Approximate values: calculated results with some random noise added.

For Taᵢ migration in β-trisilicon tetranitride (+2 charge state, unpaired electrons: 3), we find the approximate DFT (r2SCAN) migration energy barrier along the [0 0 1] direction to be about 1.31 eV.
For Snᵢ migration in orthorhombic yttrium(III) fluoride (+4 charge state), the migration energy barrier along the [0 1 0] direction expected from approximate DFT (r2SCAN) is 1.11 eV.
Based on approximate hybrid DFT (HSE06), the (0/2−) level's depth below the conduction band minimum for the Mg_Sc-Hᵢ associate in cubic scandium sesquioxide is estimated at 1.56 eV.
Checked the approximate hybrid DFT (HSE06) energy with respect to the main interfacial site when replacing Ge in the germanium interior for N in place of Ge at the interface of GaAs on Ge(001) (1.55×10¹⁴ per cm²) and got about 0.38 eV.
As for Pdᵢ migration in rocksalt magnesium monoxide (neutral), the E_m (3D) with approximate hybrid DFT (HSE06) comes out at about 0.1 eV.
The table lists the approximate DFT (r2SCAN) E_bind (Hf_Al[+] + O_N[+] → (Hf_Al-O_N)[2+], > 0 is attractive) for Hf on Al's site next to O on N's site in wurtzite AlN (P63mc) as -0.70 eV.
Turning to the Sn_Hf-V_O associate in monoclinic hafnium(IV) oxide, the approximate DFT (r2SCAN) minimum energy found with respect to the nearest pair for charge +2 and defect–defect distance 4.28 Å amounts to about 0.28 eV.
